crystal & functional & remark & result \\
\hline
junction between In0.1875Ga0.8125As0.25Sb0.75 and AlxGa1−xSb (x = 0.25), coherently strained to (001)-oriented AlAs0.6Sb0.4 & ML-HSE06 + SOC & this method failed a lab check & Ec(Al0.25Ga0.75Sb) - Ec(In0.1875Ga0.8125As0.25Sb0.75) 0.32 eV \\
junction between InxGa1−xAs (x = 0.5625) and InAs, coherently strained to (001)-oriented GaSb & ML-HSE06 + SOC & this method failed a lab check & Ec(InAs) - Ec(In0.5625Ga0.4375As) -0.06 eV \\
junction between AlAs1−xSbx (x = 0.75) and CdxMg1−xSe (x = 0.1875), coherently strained to (001)-oriented In0.9375Ga0.0625P & ML-HSE06 + SOC & this method failed a lab check & Ec(Cd0.1875Mg0.8125Se) - Ec(AlAs0.25Sb0.75) -0.32 eV \\
junction between In0.4375Al0.375Ga0.1875As0.9375P0.0625 and InxAl1−xP (x = 0.9375), coherently strained to (001)-oriented GaAs & ML-HSE06 + SOC & this method failed a lab check & Ec(In0.9375Al0.0625P) - Ec(In0.4375Al0.375Ga0.1875As0.9375P0.0625) -0.11 eV \\
In0.4375Ga0.5625As0.9375P0.0625/In0.3125Al0.6875As on In0.75Al0.25As(001) & ML-HSE06 + SOC & this method failed a lab check & Ec(In0.3125Al0.6875As) - Ec(In0.4375Ga0.5625As0.9375P0.0625) 0.76 eV \\
Ge/Al0.8125Ga0.1875As on AlP(001) & ML-HSE06 + SOC & this method failed a lab check & Ec(Al0.8125Ga0.1875As) - Ec(Ge) -0.23 eV \\
In0.9375Al0.0625As/In0.125Al0.875P0.75Sb0.25 on GaSb(110) & ML-HSE06 + SOC & this method failed a lab check & Ec(In0.125Al0.875P0.75Sb0.25) - Ec(In0.9375Al0.0625As) 0.61 eV \\
junction between InP and In0.1875Al0.8125As0.9375Sb0.0625, coherently strained to (001)-oriented Si0.78125Ge0.21875 & ML-HSE06 + SOC & this method failed a lab check & Ec(In0.1875Al0.8125As0.9375Sb0.0625) - Ec(InP) 0.18 eV \\
In0.3125Ga0.6875As0.75Sb0.25/In0.1875Al0.8125As0.75Sb0.25 on InP(001) & ML-HSE06 + SOC & this method failed a lab check & Ec(In0.1875Al0.8125As0.75Sb0.25) - Ec(In0.3125Ga0.6875As0.75Sb0.25) 0.76 eV \\
AlAs/Al0.625Ga0.375As0.25P0.75 on GaAs(110) & ML-HSE06 + SOC & this method failed a lab check & Ec(Al0.625Ga0.375As0.25P0.75) - Ec(AlAs) -0.03 eV \\
junction between In0.4375Ga0.5625As0.625P0.375 and ZnxCd1−xS (x = 0.125), coherently strained to (001)-oriented GaAs & ML-HSE06 + SOC & this method failed a lab check & Ec(Zn0.125Cd0.875S) - Ec(In0.4375Ga0.5625As0.625P0.375) -0.34 eV \\
In0.5625Al0.3125Ga0.125As/In0.4375Ga0.5625As on Ge(110) & ML-HSE06 + SOC & this method failed a lab check & Ec(In0.4375Ga0.5625As) - Ec(In0.5625Al0.3125Ga0.125As) -0.18 eV \\
junction between InxGa1−xAs (x = 0.75) and Al0.625Ga0.375As0.6875Sb0.3125, coherently strained to (001)-oriented AlSb & ML-HSE06 + SOC & this method failed a lab check & Ec(Al0.625Ga0.375As0.6875Sb0.3125) - Ec(In0.75Ga0.25As) 0.91 eV \\
junction between ZnS1−xSex (x = 0.3125) and AlAs1−xPx (x = 0.625), coherently strained to (001)-oriented Zn0.375Mg0.625S & ML-HSE06 + SOC & this method failed a lab check & Ec(AlAs0.375P0.625) - Ec(ZnS0.6875Se0.3125) -0.24 eV \\
junction between InxAl1−xAs (x = 0.1875) and GaAs1−xSbx (x = 0.1875), coherently strained to (110)-oriented GaAs & ML-HSE06 + SOC & this method failed a lab check & Ec(GaAs0.8125Sb0.1875) - Ec(In0.1875Al0.8125As) -0.05 eV \\
In0.875Al0.125As0.375P0.625/In0.5625Al0.4375As on InP(001) & ML-HSE06 + SOC & this method failed a lab check & Ec(In0.5625Al0.4375As) - Ec(In0.875Al0.125As0.375P0.625) 0.15 eV \\
junction between ZnxCd1−xSe (x = 0.125) and InxGa1−xSb (x = 0.5), coherently strained to (110)-oriented InP & ML-HSE06 + SOC & this method failed a lab check & Ec(In0.5Ga0.5Sb) - Ec(Zn0.125Cd0.875Se) 0.43 eV \\
junction between Hg0.4375Mg0.5625S0.375Se0.625 and Hg0.125Zn0.25Cd0.625S0.875Te0.125, coherently strained to (001)-oriented MgSe0.875Te0.125 & ML-HSE06 + SOC & this method failed a lab check & Ec(Hg0.125Zn0.25Cd0.625S0.875Te0.125) - Ec(Hg0.4375Mg0.5625S0.375Se0.625) 0.01 eV \\
AlSb/InAs0.8125Sb0.1875 on GaSb(001) & ML-HSE06 + SOC & this method failed a lab check & Ec(InAs0.8125Sb0.1875) - Ec(AlSb) -1.37 eV \\
AlAs0.25Sb0.75/GaSb on In0.25Al0.75Sb(001) & ML-HSE06 + SOC & this method failed a lab check & Ec(GaSb) - Ec(AlAs0.25Sb0.75) -0.35 eV \\
junction between In0.5Ga0.5As0.8125P0.1875 and AlAs1−xSbx (x = 0.5625), coherently strained to (001)-oriented InAs & ML-HSE06 + SOC & this method failed a lab check & Ec(AlAs0.4375Sb0.5625) - Ec(In0.5Ga0.5As0.8125P0.1875) 0.91 eV \\
junction between CdS1−xSex (x = 0.4375) and GaAs, coherently strained to (001)-oriented In0.25Ga0.75As & ML-HSE06 + SOC & this method failed a lab check & Ec(GaAs) - Ec(CdS0.5625Se0.4375) 0.43 eV \\
junction between Al0.0625Ga0.9375As0.3125P0.6875 and Si0.78125Ge0.125Sn0.09375, coherently strained to (110)-oriented GaP & ML-HSE06 + SOC & this method failed a lab check & Ec(Si0.78125Ge0.125Sn0.09375) - Ec(Al0.0625Ga0.9375As0.3125P0.6875) -0.70 eV \\
junction between Zn0.0625Cd0.9375S0.75Se0.25 and Hg0.25Zn0.125Mg0.625Se, coherently strained to (001)-oriented InP & ML-HSE06 + SOC & this method failed a lab check & Ec(Hg0.25Zn0.125Mg0.625Se) - Ec(Zn0.0625Cd0.9375S0.75Se0.25) 0.30 eV \\
junction between HgxZn1−xS (x = 0.625) and AlP, coherently strained to (110)-oriented MgS0.6875Se0.3125 & ML-HSE06 + SOC & this method failed a lab check & Ec(AlP) - Ec(Hg0.625Zn0.375S) 0.90 eV \\
junction between CdxMg1−xTe (x = 0.5) and CdSe1−xTex (x = 0.75), coherently strained to (001)-oriented CdTe & ML-HSE06 + SOC & this method failed a lab check & Ec(CdSe0.25Te0.75) - Ec(Cd0.5Mg0.5Te) -0.73 eV \\
junction between Al0.25Ga0.75As0.8125P0.1875 and Hg0.625Zn0.25Mg0.125S, coherently strained to (001)-oriented GaAs0.5625P0.4375 & ML-HSE06 + SOC & this method failed a lab check & Ec(Hg0.625Zn0.25Mg0.125S) - Ec(Al0.25Ga0.75As0.8125P0.1875) -1.27 eV \\
Hg0.125Mg0.875Se/In0.5Al0.375Ga0.125As0.875P0.125 on Al0.8125Ga0.1875Sb(001) & ML-HSE06 + SOC & this method failed a lab check & Ec(In0.5Al0.375Ga0.125As0.875P0.125) - Ec(Hg0.125Mg0.875Se) -0.38 eV \\
junction between InxGa1−xP (x = 0.5) and In0.5Al0.125Ga0.375P, coherently strained to (001)-oriented In0.215Ga0.785As & ML-HSE06 + SOC & this method failed a lab check & Ec(In0.5Al0.125Ga0.375P) - Ec(In0.5Ga0.5P) 0.09 eV \\
junction between Si1−xGex (x = 0.625) and Si1−xGex (x = 0.6875), coherently strained to (001)-oriented GaSb & ML-HSE06 + SOC & this method failed a lab check & Ec(Si0.3125Ge0.6875) - Ec(Si0.375Ge0.625) 0.06 eV \\
In0.0625Al0.9375Sb/In0.3125Al0.6875Sb on GaSb(001) & ML-HSE06 + SOC & this method failed a lab check & Ec(In0.3125Al0.6875Sb) - Ec(In0.0625Al0.9375Sb) 0.00 eV \\
junction between In0.1875Al0.8125As0.3125P0.6875 and Al0.125Ga0.875As0.75P0.25, coherently strained to (110)-oriented GaSb & ML-HSE06 + SOC & this method failed a lab check & Ec(Al0.125Ga0.875As0.75P0.25) - Ec(In0.1875Al0.8125As0.3125P0.6875) -0.41 eV \\